At the ML-r2SCAN level, SmNi2Sn (Pnma) shows an ε″ (interband, 0.5 eV) of 61.
At the ML-r2SCAN level, hexagonal Pd3 Se4 (P63/m) shows an ε″ (interband, 0.5 eV) of 58.
At the ML-r2SCAN level, monoclinic Au7 Cu4 Y3 (C2/m) shows an ε″ (interband, 0.5 eV) of 101.
According to ML-r2SCAN, hexagonal Bi2 Pd1 Ti6 (P-62m) has an ε″ (interband, 0.5 eV) of 49.
According to ML-r2SCAN, trigonal Al1 Ir1 Mn1 Ni1 (P3m1) has an ε″ (interband, 0.5 eV) of 29.
At the ML-r2SCAN level, Sr2NiIn (Fm-3m) shows an ε″ (interband, 0.5 eV) of 44.
At the ML-r²SCAN+rVV10 level, monoclinic S1 Sc4 Te5 (Pm) shows an ε″ (interband, 0.5 eV) of 1.2.
According to ML-r2SCAN, tetragonal B1 Ge2 Mg1 Rh1 (P4/mmm) has an ε″ (interband, 0.5 eV) of 28.
At the ML-r2SCAN level, tetragonal Co3 Fe1 In2 La2 Sc1 Ta3 (I4/mmm) shows an ε″ (interband, 0.5 eV) of 50.
According to ML-r2SCAN, triclinic Hf24 Os15 Re5 V36 (P1) has an ε″ (interband, 0.5 eV) of 80.
At the ML-r2SCAN level, orthorhombic As3 Ge2 Ni1 P3 (Pmmm) shows an ε″ (interband, 0.5 eV) of 24.
At the ML-r2SCAN level, LaSi2Zn3 (P6/mmm) shows an ε″ (interband, 0.5 eV) of 44.
According to ML-r2SCAN, Mo3Tl2C (P4132) has an ε″ (interband, 0.5 eV) of 89.
At the ML-r2SCAN level, tetragonal Ga2 Np1 Ru2 (I4/mmm) shows an ε″ (interband, 0.5 eV) of 47.
At the ML-r2SCAN level, tetragonal Au1 Cr1 Cu3 Ni2 Pd9 (P4/mmm) shows an ε″ (interband, 0.5 eV) of 106.
At the ML-r2SCAN level, CaLi5V2 (Immm) shows an ε″ (interband, 0.5 eV) of 51.